Machine-learning estimates, not calculations

Calculations on the Si_O substitutional defect immediately neighbouring the Al_Hf substitutional defect in monoclinic HfO2 with ML-predicted HSE06 (remark: shallow levels aren't counted) yield a depth of the +5/+3 level below the CBM of 3.61 eV.